Approximate values: calculated results with some random noise added.

The predicted binding energy E_b (B_C′ + B_C^{×} → (B_C–B_C)′, positive = bound) for the B_C-B_C complex in 3C-carborundum, using approximate r2SCAN, is about 0.34 eV.
Density functional theory with approximate r2SCAN puts the partition energy in In0.5Al0.5As relative to In0.5Ga0.5As for Cd in place of Al, Ga or In at the interface of In0.5Al0.5As on In0.5Ga0.5As(001) (1.44×10¹⁴ per cm²) at about 0.13 eV.
The approximate r2SCAN+rVV10 with HSE06 band edges E_c(MoSi2N4) - E_c(WTeSe) for the 2D heterostructure MoSi2N4/WTeSe is about 0.30 eV.
For InP/In0.625Ga0.375As0.875P0.125 on InP(110), approximate HSE06 with spin–orbit coupling gives the E_c(In0.625Ga0.375As0.875P0.125) - E_c(InP) as about -0.22 eV.
For interstitial Na at the Ge/Si(001) interface (1.69×10¹⁴ per cm²), the approximate r2SCAN solute segregation energy ΔE_seg referenced to a bulk-like site in Si is -0.33 eV.
We report the approximate HSE06 metastable trap depth E_c − E_t (3+/2+) for the Ge_Al-V_O complex in sapphire (aluminum(III) oxide) (remark: Ge_Al–v_O can rearrange into a lower defect) as 5.7 eV.
Estimated E_a for diffusion for vacancy-mediated aluminum diffusion on the silver sublattice in metallic silver (#225, fcc) (approximate r2SCAN): 1.4 eV.
For the 2D heterostructure WSSe/WSe2, approximate r2SCAN+rVV10 with HSE06 band edges gives the E_c(WSSe) - E_c(WSe2) as 0.31 eV.
This section concerns C on O's site next to Zr on Al's site in alpha-Al2O3 (R-3c) (remark: C_O–Zr_Al(+5) may not be converged; the host may rearrange around C_O–Zr_Al(+5); C_O(+4) may not be converged), whose binding energy E_b (C_O^{••••} + Zr_Al^{•} → (C_O–Zr_Al)^{•••••}, positive = bound) in approximate r2SCAN is -1.35 eV.
Using approximate HSE06, we find that the metastable trap depth E_c − E_t (3−/4−) for the Si_Al-V_O complex in theta-aluminum(III) oxide (remark: Si_Al–v_O(-4) can rearrange into a lower defect; some electrons of Si_Al–v_O(-4) may be the host's own; Si_Al–v_O(-4) may not be converged) is about -0.08 eV.
As for Ca on Zr's site next to Hf on Zr's site in monoclinic ZrO2 (P21/c), the E_rel (lowest found at r = 4.56 Å, q = -2, zero at the nearest pair) with approximate r2SCAN comes out at about -0.20 eV.
With exchange and correlation described by approximate HSE06, the binding energy E_b (neutral defects, positive = bound) for the Al_Ga-Si_Ga complex in wurtzite gallium mononitride is about -0.23 eV.
The predicted binding energy E_b (neutral defects, positive = bound) for the As_Si-N_O complex in quartz (silicon(IV) oxide) (#154), using approximate HSE06, is 3.8 eV.
